Rough figures, taken from calculations and perturbed at random

compound	system	functional	binding energy (positive if they attract) (C_O(-2) + Ta_Hf(-1) → C_O–Ta_Hf(-3)) [eV]
ferroelectric orthorhombic HfO2	C_O–Ta_Hf pair	approximate HSE06 hybrid DFT	0.47